Surrogate-model predictions

Formula; Symmetry; Case; Method; Remark; Result
theta-alumina; #12; N-As pair (NO–AsO); estimated DFT-HSE06; -; E_bind (> 0 is attractive) for (As_O-N_O)²⁺ from As_O⁺ + N_O⁺ 2.59 eV
quartz (silica); #154; H-vacancy pair (Hᵢ–v_Si); surrogate DFT-HSE06; -; E_bind (> 0 is attractive) for Fermi energy at the valence band edge 1.47 eV
wurtzite aluminum nitride; -; Al-Mo pair (Alᵢ–Mo_Al); ML-DFT-HSE06; shallow levels aren't counted; ε(3+/2+) − Ev 2 eV
diamond cubic silicon; -; P-C pair (PSi–CSi); surrogate DFT-HSE06; -; E_bind (> 0 is attractive) for Fermi energy at the conduction band edge 0.17 eV
monoclinic HfO2; P21/c; As on Hf's site next to interstitial O; ML-predicted DFT-HSE06; shallow levels aren't counted; Ec − ε(3+/2+) 5.02 eV
bulk 2H-molybdenum disulfide; -; diffusion of interstitial Ca, 2+ charge state; ML-predicted DFT-r2SCAN; -; migration barrier 1.42 eV
4H-silicon carbide; -; Mn atom occupying a C lattice site complexed with a F atom occupying a Si lattice site; ML-predicted DFT-HSE06; -; E_bind (> 0 is attractive) for (F_Si-Mn_C)²⁻ from F_Si⁻ + Mn_C⁻ 3.47 eV
monoclinic zirconia; #14; Sc-Re pair (ScZr–ReZr); estimated DFT-HSE06; -; E_bind (> 0 is attractive) for (Re_Zr-Sc_Zr)²⁻ from Re_Zr⁻ + Sc_Zr⁻ -0.09 eV
beta-Ga2O3; C2/m; F on O's site next to interstitial Ga; ML-estimated DFT-HSE06; -; E_bind (> 0 is attractive) for Fermi energy at the conduction band edge 0.32 eV
cuprite cuprous oxide; -; defect pair of a missing O atom and B incorporated on the Cu sublattice; surrogate DFT-HSE06; shallow levels aren't counted; ε(2+/+) − Ev 0.59 eV
wurtzite gallium nitride; #186; vacancy-Sr pair (VGa–SrGa); surrogate DFT-HSE06; shallow levels aren't counted; Ec − ε(0/-) 1.62 eV
α-quartz germanium dioxide; -; diffusion of interstitial S, 2- charge state; ML-predicted DFT-r2SCAN; -; migration barrier 0.54 eV